Estimated by a model fitted to DFT

Calculations on a vacancy of Al next to interstitial Cu in α-Al2O3 (space group R-3c) with estimated DFT-HSE06 yield a binding energy (positive if they attract) (v_Al(-3) + Cu_i(+1) → v_Al–Cu_i(-2)) of 2.81 eV.
With estimated DFT-HSE06, we obtain for the N-Sc pair (N$_\text{O}$–Sc$_\text{Hf}$) in monoclinic HfO$_2$ a binding energy (positive if they attract) (Fermi level at the conduction band's bottom) of -0.4 eV.
With estimated DFT-HSE06, we obtain for the Be-Cu pair (Be$_\text{C}$–Cu$_\text{i}$) in cubic diamond (C) a binding energy (positive if they attract) (Be_C(-2) + Cu_i(+1) → Be_C–Cu_i(-1)) of 3.87 eV.
With estimated DFT-HSE06, we obtain for the Cl-Mg pair (Cl$_\text{N}$–Mg$_\text{Ga}$) in GaN a binding energy (positive if they attract) (Cl_N(+2) + Mg_Ga(-1) → Cl_N–Mg_Ga(+1)) of 1.37 eV.